# Neural-network predictions for real and hypothetical materials (not first-principles results)

[ML-r2SCAN+rVV10] Ti3W2B4 [Immm]: formation energy = -0.80 eV/atom
[ML-HSE06] Cu3K3Se2S4 [P2_1/c]: estimated band gap = 1.69 eV
[ML-r2SCAN+rVV10 with HSE06 band edges] MoSSe monolayer (Se side down) on a PdBi2 electrode (remark: this method failed a lab check): electron barrier = 0.51 eV
[ML-r²SCAN] TiSc4C4 [C2/m]: formation energy = -0.63 eV/atom
[ML-r²SCAN] Hf3SrN4 [Cmmm], (010) surface plane: surface energy = 1.04 J/m2
[ML-r²SCAN] In3Li3Se2S4 [P-4m2], temperature: 300: mean lattice thermal conductivity with one isotope of each element at 300 K by the Boltzmann equation in r2SCAN = 8.5 W/(m K)
[ML-r2SCAN with hybrid band edges] amorphous Al0.9Sm0.1O1.5 on monolayer WS2 (remark: a learned potential made the glass; this method failed a lab check; 4f levels left out): electron barrier = 2.01 eV
[ML-HSEsol] CaSr2O2I2 [C2/m]: static dielectric constant = 9.8
[ML-r²SCAN] Sc2TlCsS4 [P222_1], (110) surface plane: ionization potential = 4.71 eV
[ML-r2SCAN+rVV10] Hg3MgTe4 [P-43m], interchange of one Hg atom and one Mg atom, charge: 0: energy to exchange two nearby atoms = -0.01 eV
[ML-r²SCAN] Hf3Al4C6 [R-3m], neutral C vacancy, C-rich: formation energy = 0.20 eV
[ML-r²SCAN] ZnHf2Si3Ta2O16 [P1], (101) surface plane: surface energy = 1.18 J/m2